Surrogate-model predictions

According to surrogate HSE06, the La_Hf-O_i pair in m-HfO2 (remark: shallow levels aren't counted) has a +1/0 thermodynamic level (from VBM) of 1.22 eV.
According to surrogate HSE06, the Ga_Zr-Mn_i pair in HfZrO4 (space group Pc) (an ordered alloy) (remark: shallow levels aren't counted) has a transition level above valence band (-2/-4) of 5.46 eV.
According to ML-estimated HSE06, a complex of C replacing an O atom and a Se_O substitution in monoclinic ZrO2 (remark: shallow levels aren't counted) has a transition level for 0/-2 relative to the VBM of 3.46 eV.
At the ML-estimated HSE06 level, O on the F sublattice with an extra Ni atom between lattice sites as its nearest neighbour in CaF2 (space group Fm-3m) (remark: shallow levels aren't counted) shows a thermodynamic charge transition level (+3/+2) from the valence band of 1.27 eV.